Estimated by a model fitted to DFT

A nearest-neighbor Lu_Zr–O_Hf pair in monoclinic HZO in Pc (compositionally ordered alloy) was studied in ML-predicted HSE, where its binding energy of the complex (Lu_Zr[-1] + O_Hf[+2] -> (Lu_Zr-O_Hf)[+1], positive if bound) equals 0.88 eV.
A nearest-neighbor P_C–Pd_C pair in 4H-silicon carbide was studied in estimated HSE, where its binding energy of the complex (P_C[+1] + Pd_C[-1] -> (P_C-Pd_C)[0], positive if bound) equals 0.41 eV.
Within ML-estimated HSE, C on O's site next to interstitial N in cubic Y2O3 in Ia-3 is found to have a binding energy of the complex (Fermi energy at mid-gap, positive if bound) of 4.57 eV.
A nearest-neighbor Hf_Si–P_Si pair in orthorhombic disilicon dinitride oxide in Cmc2_1 was studied in estimated HSE, where its binding energy of the complex (Hf_Si[0] + P_Si[+1] -> (Hf_Si-P_Si)[+1], positive if bound) equals 0.39 eV.
A nearest-neighbor Mo_Ga–Nb_Ga pair in beta-gallium(III) oxide was studied in ML-estimated HSE, where its binding energy of the complex (Fermi level at the host's own trapped hole's level, positive if bound) equals -2.38 eV.
Within estimated HSE, carbon at an interstitial site complexed with vanadium at an interstitial site in wurtzite gallium nitride is found to have a binding energy of the complex (C_i[0] + vanadium_i[0] -> (C_i-vanadium_i)[0], positive if bound) of 2.23 eV.
A nearest-neighbor F_As–Mo_Ga pair in CuAu-I ordered InGaAs2 in P-4m2 (compositionally ordered alloy) was studied in ML-estimated HSE, where its binding energy of the complex (F_As[0] + Mo_Ga[0] -> (F_As-Mo_Ga)[0], positive if bound) equals 0.7 eV.
C on O's site next to Mg on Sc's site in cubic Sc2O3 in Ia-3 was studied in ML-HSE, where its binding energy of the complex (C_O[+4] + Mg_Sc[-1] -> (C_O-Mg_Sc)[+3], positive if bound) equals 2.06 eV.
Within estimated HSE, Mo on Sn's site next to Se on O's site in rutile SnO2 in P42/mnm is found to have a binding energy of the complex (Mo_Sn[+2] + Se_O[+2] -> (Mo_Sn-Se_O)[+4], positive if bound) of -1.08 eV.
Within estimated HSE, a nearest-neighbor Mg_Zr–Zn_Zr pair in monoclinic zirconium dioxide in P2_1/c is found to have a binding energy of the complex (Fermi energy at the conduction band edge, positive if bound) of -0.53 eV.
A nearest-neighbor As_Si–Te_O pair in alpha-quartz silica was studied in surrogate HSE, where its binding energy of the complex (As_Si[+1] + Te_O[0] -> (As_Si-Te_O)[+1], positive if bound) equals 1.39 eV.
Within ML-predicted HSE, a nearest-neighbor Br_O–Sr_Hf pair in baddeleyite-type hafnia is found to have a binding energy of the complex (Br_O[+3] + Sr_Hf[+1] -> (Br_O-Sr_Hf)[+4], positive if bound) of 0.84 eV.
A nearest-neighbor Si_Mo–F_i pair in 2H-molybdenum disulphide in P6_3/mmc was studied in surrogate HSE, where its binding energy of the complex (Si_Mo[0] + F_i[-1] -> (Si_Mo-F_i)[-1], positive if bound) equals 0.44 eV.
A nearest-neighbor K_Ge–W_Ge pair in tetragonal germania was studied in ML-HSE, where its binding energy of the complex (Fermi energy at the valence band edge, positive if bound) equals -0.27 eV.
Within ML-HSE, a nearest-neighbor Y_Al–Zn_Al pair in wurtzite aluminum nitride is found to have a binding energy of the complex (Y_Al[0] + Zn_Al[+1] -> (Y_Al-Zn_Al)[+1], positive if bound) of 0.23 eV.
Within ML-HSE, Sc on Sn's site next to Zn on Sn's site in α-SnO in P4/nmm is found to have a binding energy of the complex (Fermi energy at the valence band edge, positive if bound) of 0.17 eV.
Within estimated HSE, Hf on Al's site next to Mo on Al's site in α-Al2O3 in R-3c is found to have a binding energy of the complex (Fermi energy at the conduction band edge, positive if bound) of 1.4 eV.
As on C's site next to interstitial Cl in C in Fd-3m was studied in surrogate HSE, where its binding energy of the complex (As_C[0] + Cl_i[-1] -> (As_C-Cl_i)[-1], positive if bound) equals 1.72 eV.
Within estimated HSE, a nearest-neighbor Ca_La–Zr_Al pair in rhombohedral LAO in R-3c is found to have a binding energy of the complex (Ca_La[+1] + Zr_Al[+1] -> (Ca_La-Zr_Al)[+2], positive if bound) of 0.05 eV.
Mg on Zn's site next to N on O's site in wurtzite ZnO in P63mc was studied in ML-estimated HSE, where its binding energy of the complex (Mg_Zn[0] + N_O[+3] -> (Mg_Zn-N_O)[+3], positive if bound) equals -0.12 eV.
Within surrogate HSE, a nearest-neighbor In_Mg–La_Mg pair in periclase (magnesium oxide) is found to have a binding energy of the complex (In_Mg[+1] + La_Mg[+1] -> (In_Mg-La_Mg)[+2], positive if bound) of -0.44 eV.
Within ML-predicted HSE, a nearest-neighbor K_i–Li_i pair in cuprite copper(I) oxide is found to have a binding energy of the complex (K_i[+1] + Li_i[+1] -> (K_i-Li_i)[+2], positive if bound) of -0.4 eV.
A nearest-neighbor Be_Ce–N_O pair in ceria (cerium dioxide) in Fm-3m was studied in ML-predicted HSE, where its binding energy of the complex (Be_Ce[0] + N_O[+5] -> (Be_Ce-N_O)[+5], positive if bound) equals 3.42 eV.
Yttrium replacing strontium complexed with vanadium at an interstitial site in antiferrodistortive STO was studied in ML-predicted HSE, where its binding energy of the complex (Y_Sr[+1] + vanadium_i[0] -> (Y_Sr-vanadium_i)[+1], positive if bound) equals 0.06 eV.
Within surrogate HSE, F on Se's site next to Ta on W's site in 2H-WSe2 in P63/mmc is found to have a binding energy of the complex (F_Se[0] + Ta_W[-1] -> (F_Se-Ta_W)[-1], positive if bound) of 0.47 eV.
Li on Si's site next to Re on Si's site in β-Si3N4 in P63/m was studied in estimated HSE, where its binding energy of the complex (Li_Si[-3] + Re_Si[+1] -> (Li_Si-Re_Si)[-2], positive if bound) equals 2.21 eV.
A nearest-neighbor Be_Ga–Sc_Ga pair in zincblende gallium arsenide was studied in surrogate HSE, where its binding energy of the complex (Fermi energy at mid-gap, positive if bound) equals 0.03 eV.
Within ML-estimated HSE, a nearest-neighbor F_O–Zn_Si pair in zircon-type hafnium silicate is found to have a binding energy of the complex (neutral pair from neutral constituents, positive if bound) of 6.37 eV.
Within ML-HSE, a nearest-neighbor Be_In–Mo_In pair in cubic indium(III) oxide is found to have a binding energy of the complex (Be_In[-1] + Mo_In[+2] -> (Be_In-Mo_In)[+1], positive if bound) of 1.04 eV.
Within surrogate HSE, Re on Ga's site next to interstitial Fe in zinc-blende GaP in F-43m is found to have a binding energy of the complex (neutral pair from neutral constituents, positive if bound) of 0.52 eV.
Within ML-estimated HSE, a nearest-neighbor Ge_Zn–Mn_i pair in zincblende zinc selenide is found to have a binding energy of the complex (Ge_Zn[0] + Mn_i[0] -> (Ge_Zn-Mn_i)[0], positive if bound) of 0.63 eV.
C on Ge's site next to vanadium (V, which isn't a vacancy) on Ge's site in diamond-cubic Ge in Fd-3m was studied in ML-predicted HSE, where its binding energy of the complex (neutral pair from neutral constituents, positive if bound) equals 0.42 eV.